| Compound | Space group | Functional | Highest zone-centre LO frequency [cm⁻¹] |
|---|---|---|---|
| SrTeS4 | P-1 | ML-r2SCAN+rVV10 | 460 |